Output of a DFT surrogate for known or invented materials:

[ML-r²SCAN] ZrTi3B4 (Pmm2): absorption of a small sphere in water (700 to 1350 nm) = 6.2 μm²/μm³
[ML-r2SCAN + SOC] C10H8N6Se2Ca (Cmce): conduction spin splitting = 0 meV
[ML-r²SCAN] K3NaTi2O6 (C2/m): distance to the next conduction band = 0.1 eV
[ML-r²SCAN] MgPt2 (Fd-3m): colour CIELAB (L*) = 83
[ML-r2SCAN+U] Mn3RuO8 (P1): mean sound speed = 4.3 km/s
[ML-r²SCAN] Sr2YMgIn8Co4 (Cmc21): unscreened plasma energy of free electrons = 2.4 eV
[ML-r²SCAN] Sr6MnZn6Ga3Ni (P3m1): resistivity times mean free path = 31 ×10⁻¹⁶ Ω m²
[ML-r2SCAN+rVV10] PaSeBr3 (C2/m): vibrational free energy (298 K) = -63 meV/atom
[ML-r2SCAN+rVV10] Sn6SSe5 (C2/m) (remark: probably metallic, and in good metals electrons carry most of the heat): minimum lattice thermal conductivity = 0.53 W/(m K)
[ML-r2SCAN shifted to the HSE06 gap + SOC] Rb2KCa2Br7 (I4/mmm): refractive index at 589 nm = 1.7
[ML-r²SCAN] U3MnTc2 (P4/mmm): Debye temperature = 255 K
[ML-r2SCAN+rVV10] GaAl3Te4 (P6_3mc), T = 300 K: frequency below which heat is carried (50%) = 50 cm-1